Machine-learning estimates, not calculations

{"compound": "Im-3m Ta(100) on Fd-3m TiW(111) [bcc (111)]", "method": "ML-estimated r2SCAN+rVV10", "W_sep [J m⁻²]": 4.8}
{"compound": "TaP(101) (I4_1md) on Zn2V2O7(111) (C2/m)", "method": "ML-estimated r2SCAN+rVV10", "remark": "this method failed a lab check: work of separation", "W_sep [J m⁻²]": 1.8}
{"compound": "AlGaN2(100) (Pmc2_1) [wurtzite (11-20)] on HfS3(001) (P2_1/m)", "method": "ML-estimated r2SCAN+rVV10", "W_sep [J m⁻²]": 0.3}
{"compound": "NdSe(100) (Fm-3m) on Ti5Al2C3(0001) (R-3m)", "method": "ML-estimated r2SCAN+rVV10", "W_sep [J m⁻²]": 2}
{"compound": "CdF2(110) (Fm-3m) on Sr3P4(100) (Fdd2)", "method": "ML-estimated r2SCAN+rVV10", "W_sep [J m⁻²]": 1.4}
{"compound": "Cmcm InI(010) on I-42d SiO2(100)", "method": "ML-estimated r2SCAN+rVV10", "W_sep [J m⁻²]": 1.1}
{"compound": "Ni3Sn4(20-1) (C2/m) on Au(111) (Fm-3m)", "method": "ML-estimated r2SCAN+rVV10", "W_sep [J m⁻²]": 2.1}
{"compound": "Ni(111) (Fm-3m) on Nb5Si3(110) (I4/mcm)", "method": "ML-estimated r2SCAN+rVV10", "W_sep [J m⁻²]": 4.1}
{"compound": "Immm Nb3B4(001) on P-3m1 Co2AlSi2(0001)", "method": "ML-estimated r2SCAN+rVV10", "W_sep [J m⁻²]": 4.4}
{"compound": "Au(111) in contact with MoB2(01−12) (rhombohedral MoB2 type)", "method": "ML-estimated r2SCAN+rVV10", "remark": "this method has passed no lab check, and failed one on pairs that react", "W_sep [J m⁻²]": 2.8}
{"compound": "Ca(100) (Fm-3m) on CuTe(001) (Pmmn)", "method": "ML-estimated r2SCAN+rVV10", "W_sep [J m⁻²]": 1.7}
{"compound": "CoSn(10-10) (P6/mmm) on Au(100) (Fm-3m)", "method": "ML-estimated r2SCAN+rVV10", "W_sep [J m⁻²]": 2.6}
{"compound": "Cu(110) (Fm-3m) on RbLuO2(10-14) (R-3m)", "method": "ML-estimated r2SCAN+rVV10", "remark": "this method failed a lab check: work of separation", "W_sep [J m⁻²]": 0.8}
{"compound": "R-3m TlErS2(0001) on P-3m1 La2O3(0001)", "method": "ML-estimated r2SCAN+rVV10", "W_sep [J m⁻²]": 0.3}
{"compound": "TiB2(0001) (P6/mmm) on HfIr3(110) (Pm-3m)", "method": "ML-estimated r2SCAN+rVV10", "W_sep [J m⁻²]": 6.4}
{"compound": "AlTi4N3(0001) (P6_3/mmc) on NdHg(111) (Pm-3m)", "method": "ML-estimated r2SCAN+rVV10", "W_sep [J m⁻²]": 2.8}